Machine-learning estimates, not calculations

Task: estimate the ML-r2SCAN+rVV10 result for R-3m SrSn2As2(0001) on P63mc ZnS(0001)A [4H polytype] (remark: this method failed a lab check: work of separation).
Answer: ideal work of separation 0.66 J m-2

Q: What does ML-r2SCAN+rVV10 give for orthorhombic RuAs2(101) with a cubic NaCl(100) overlayer?
A: The ideal work of separation is 0.36 J m-2.

Task: estimate the ML-r2SCAN+rVV10 result for orthorhombic W2C(010) with a tetragonal In(101) overlayer.
Answer: ideal work of separation 2.69 J m-2

Task: estimate the ML-r2SCAN+rVV10 result for Pnnm CuSe2(010) on P-3c1 Mg4Nb2O9(0001) (remark: this method failed a lab check: work of separation).
Answer: ideal work of separation 0.46 J m-2

Task: estimate the ML-r2SCAN+rVV10 result for rhombohedral RbHoS2(0001) with a trigonal PdTe2(0001) overlayer (remark: this method failed a lab check: work of separation).
Answer: ideal work of separation 0.31 J m-2

Task: estimate the ML-r2SCAN+rVV10 result for P6/mmm YSi2(10-10) on Fm-3m Ag(111).
Answer: ideal work of separation 1.76 J m-2

Task: estimate the ML-r2SCAN+rVV10 result for tetragonal TiAl3(001) with a hexagonal Nd(0001) overlayer.
Answer: ideal work of separation 2.7 J m-2

Task: estimate the ML-r2SCAN+rVV10 result for Fm-3m Ni(100) on P4/mmm TaRu(101).
Answer: ideal work of separation 4.94 J m-2

Q: What does ML-r2SCAN+rVV10 give for cubic HfO2(110) with a tetragonal BaTiO3(110) overlayer?
A: The ideal work of separation is 1.25 J m-2.

Q: What does ML-r2SCAN+rVV10 give for monoclinic La2Si2O7(001) with a tetragonal MgF2(100) overlayer?
A: The ideal work of separation is 0.9 J m-2.

Task: estimate the ML-r2SCAN+rVV10 result for tetragonal SrGa4(101) with a rhombohedral Sb(0001) overlayer.
Answer: ideal work of separation 0.71 J m-2

Task: estimate the ML-r2SCAN+rVV10 result for orthorhombic PtGe2(010) with a hexagonal SrAg5(0001) overlayer.
Answer: ideal work of separation 1.83 J m-2

Q: What does ML-r2SCAN+rVV10 give for R-3m KLaO2(10-14) on Pa-3 FeS2(100)?
A: The ideal work of separation is 0.68 J m-2.

Q: What does ML-r2SCAN+rVV10 give for hexagonal Li3N(10-10) with a rhombohedral Y2C(0001) overlayer (remark: this method failed a lab check: work of separation)?
A: The ideal work of separation is 0.99 J m-2.

Task: estimate the ML-r2SCAN+rVV10 result for hexagonal PtSb(10-11) with a cubic TiN(100) overlayer.
Answer: ideal work of separation 1.93 J m-2

Task: estimate the ML-r2SCAN+rVV10 result for cubic PtSn2(110) with a hexagonal Re(10-10) overlayer.
Answer: ideal work of separation 2.84 J m-2

Q: What does ML-r2SCAN+rVV10 give for tetragonal YPO4(100) with a tetragonal MgF2(100) overlayer?
A: The ideal work of separation is 0.76 J m-2.

Q: What does ML-r2SCAN+rVV10 give for tetragonal Bi2O2Te(103) with a hexagonal Ru(10-10) overlayer (remark: this method failed a lab check: work of separation)?
A: The ideal work of separation is 2.21 J m-2.

Task: estimate the ML-r2SCAN+rVV10 result for hexagonal LaGa2(10-11) with a cubic ZrRh3(100) overlayer.
Answer: ideal work of separation 3.7 J m-2

Q: What does ML-r2SCAN+rVV10 give for cubic Pd(111) with an orthorhombic VB(001) overlayer?
A: The ideal work of separation is 4.91 J m-2.

Q: What does ML-r2SCAN+rVV10 give for orthorhombic Ca2Ge(001) with a tetragonal NbGa3(001) overlayer (remark: this method failed a lab check: work of separation)?
A: The ideal work of separation is 1.49 J m-2.

Q: What does ML-r2SCAN+rVV10 give for cubic SrHg(110) with an orthorhombic Y3Ge5(011) overlayer?
A: The ideal work of separation is 1.73 J m-2.

Task: estimate the ML-r2SCAN+rVV10 result for cubic CoAl(110) with a hexagonal Zr(0001) overlayer.
Answer: ideal work of separation 4.13 J m-2

Task: estimate the ML-r2SCAN+rVV10 result for trigonal GeO2(10-11) with a cubic SrCl2(111) overlayer.
Answer: ideal work of separation 0.75 J m-2